{"formula": "Be3Fe3SbSi2O14", "sg": "P321", "xc": "ML-r2SCAN+U", "effective mass (holes) [m0]": 5.4}
{"formula": "orthorhombic SrMgSi", "sg": "Pnma", "case": "(100)-oriented surface", "xc": "ML-r2SCAN", "γ_surf [J m⁻²]": 0.77}
{"formula": "a-Mg19.3Si18Ti4.6O45.3N12.8", "xc": "ML-r2SCAN", "remark": "a learned potential made the glass", "form. energy [eV per atom]": -2.52}
{"formula": "Fm-3m SrS (100)/I4_1/amd GdVO4 (100) junction", "xc": "ML-r2SCAN+rVV10", "remark": "this method failed a lab check", "work of separation per unit area [J m⁻²]": 0.60}
{"formula": "tetragonal SrPdIn6", "sg": "P4/mmm", "case": "(112)-oriented surface", "xc": "ML-r2SCAN+rVV10", "γ_surf [J m⁻²]": 0.77}
{"formula": "solid solution of mercury in tantalum at a temperature of 400 K", "xc": "ML-r2SCAN", "free energy of solute segregation to grain boundaries [eV]": -0.53}
{"formula": "Ba0.5Pb0.5Sn0.5Ti0.5O3/PbZrO3 heterojunction, strained to BiScO3 (001)", "xc": "an ML model of a dielectric-dependent hybrid + spin-orbit coupling", "remark": "this method failed a lab check", "Ev(Ba0.5Pb0.5Sn0.5Ti0.5O3) - Ev(PbZrO3) [eV]": -0.57}
{"formula": "monoclinic Ti2NiPdGe2", "sg": "Pm", "xc": "ML-r2SCAN", "estimated band-gap energy [eV]": 0.51}